ML-r2SCAN+rVV10 with HSE06 band edges gives the gold(001)–magnesium tungstate (010) interface a Schottky barrier height for electrons of 1.5 eV. ML-r2SCAN+rVV10 with HSE06 band edges predicts that the nickel monoaluminide (110)–magnesium silicon nitride (100) interface has a Schottky barrier height for electrons of 3.2 eV. ML-r2SCAN+rVV10 with HSE06 band edges gives the cobalt(0001)–calcium carbonate (101̄4) interface a Schottky barrier height for electrons of 3.6 eV. ML-r2SCAN+rVV10 with HSE06 band edges predicts that TiAl(101) on HfO2(101) (tetragonal zirconia structure) has a Schottky barrier height for electrons of 1.8 eV. ML-r2SCAN+rVV10 with HSE06 band edges gives the rhodium(111)–lead(II) oxide (001) interface a Schottky barrier height for electrons of 0.8 eV. ML-r2SCAN+rVV10 with HSE06 band edges predicts that Pt(111) on LiGaO2(010) (β-NaFeO2 structure) has a Schottky barrier height for electrons of 2.2 eV. ML-r2SCAN+rVV10 with HSE06 band edges predicts that the potassium(110)–diamond-structured carbon(111) interface has a Schottky barrier height for electrons of 3.3 eV. ML-r2SCAN+rVV10 with HSE06 band edges gives the rhenium(0001)–yttrium disilicate (110) interface a Schottky barrier height for electrons of 2.3 eV. ML-r2SCAN+rVV10 with HSE06 band edges gives Zn(0001) on LaOBr(001) (matlockite structure) a Schottky barrier height for electrons of 1.5 eV. ML-r2SCAN+rVV10 with HSE06 band edges predicts that the titanium nitride (001)–calcium stannate (001) interface has a Schottky barrier height for electrons of 0.2 eV. ML-r2SCAN+rVV10 with HSE06 band edges gives the gallium(010)–lanthanum gallate (010) interface a Schottky barrier height for electrons of 2.3 eV. ML-r2SCAN+rVV10 with HSE06 band edges predicts that the bismuth(0001)–barium fluoride (111) interface has a Schottky barrier height for electrons of 3.9 eV.